Surrogate-model predictions

Task: estimate the estimated HSE06 hybrid DFT result for Al on Hf's site next to Ca on Hf's site in HfO2 (space group Pca21).
Answer: pair binding energy (positive = bound) for Al$_{\mathrm{Hf}}^{-}$ + Ca$_{\mathrm{Hf}}^{2-}$ ⇌ (Al$_{\mathrm{Hf}}$–Ca$_{\mathrm{Hf}}$)$^{3-}$ -0.06 eV